# Properties predicted by machine learning for materials that may not exist (not simulated directly)

ML-r2SCAN+D3 run on amorphous Te66As22Si12 (remark: a learned potential made the glass) finished: predicted gap without tail states = 1.08 eV
ML-hybrid DFT (HSE06) run on amorphous Si44Mg30Ta26 oxynitride with 7% N (remark: a learned potential made the glass) finished: predicted band gap Eg including band-tail states = 4.53 eV
ML-DFT (r2SCAN) run on amorphous Al2O3-Ga2O3 (molar ratio 58:42) (remark: a learned potential made the glass) finished: predicted band gap Eg including band-tail states = 3.59 eV
ML-hybrid DFT (HSE06) run on amorphous Se95Ti5 oxynitride with 34% N (remark: a learned potential made the glass) finished: predicted band gap Eg including band-tail states = 3.10 eV
ML-DFT (r2SCAN) run on amorphous Si55Sc23Al15Ti7 oxide (remark: a learned potential made the glass) finished: predicted band gap Eg including band-tail states = 3.52 eV
ML-hybrid DFT (HSE06) run on amorphous Se69Ga11Ge10Sb10 (remark: a learned potential made the glass) finished: predicted gap without tail states = 2.00 eV
ML-hybrid DFT (HSE06) run on amorphous Ta2O5-SiO2-Sc2O3 (molar ratio 48.9:47.3:3.8) (remark: a learned potential made the glass) finished: predicted band gap Eg including band-tail states = 4.85 eV
ML-hybrid DFT (HSE06) run on amorphous Te65As25Ge10 (remark: a learned potential made the glass) finished: predicted gap without tail states = 1.33 eV